Learned estimates of DFT results:

ZrV15P64 (C2, monoclinic)
functional: ML-r²SCAN
resistivity times mean free path along worst axis: 189 ×10⁻¹⁶ Ω m²

Ba2CaMg4Bi3 (P-4m2, tetragonal)
functional: ML-r2SCAN+rVV10
resistivity times mean free path along worst axis: 199 ×10⁻¹⁶ Ω m²

Sn2S3 (C2/m, monoclinic)
functional: ML-r²SCAN
resistivity times mean free path along worst axis: 307 ×10⁻¹⁶ Ω m²

ZrBAlTi (Pmmm, orthorhombic)
functional: ML-r²SCAN
resistivity times mean free path along worst axis: 25 ×10⁻¹⁶ Ω m²

Gd2PtAgZn (P-1)
functional: ML-r²SCAN
resistivity times mean free path along worst axis: 30 ×10⁻¹⁶ Ω m²

CrGa4Ge (P222_1, orthorhombic)
functional: ML-r²SCAN
resistivity times mean free path along worst axis: 36 ×10⁻¹⁶ Ω m²

Sc6AsP2O3 (P1, triclinic)
functional: ML-r²SCAN
resistivity times mean free path along worst axis: 55 ×10⁻¹⁶ Ω m²

Pd12PtBi3 (P4/mmm, tetragonal)
functional: ML-r²SCAN
resistivity times mean free path along worst axis: 54 ×10⁻¹⁶ Ω m²

Ta5Ni4Pt (P4/mmm)
functional: ML-r²SCAN
resistivity times mean free path along worst axis: 19 ×10⁻¹⁶ Ω m²

Ni3Ru4 (Immm)
functional: ML-r²SCAN
resistivity times mean free path along worst axis: 12 ×10⁻¹⁶ Ω m²

ScRu4ZrGa2 (P4/mmm, tetragonal)
functional: ML-r²SCAN
resistivity times mean free path along worst axis: 11 ×10⁻¹⁶ Ω m²

LaPtAu (I4mm, tetragonal)
functional: ML-r²SCAN
resistivity times mean free path along worst axis: 22 ×10⁻¹⁶ Ω m²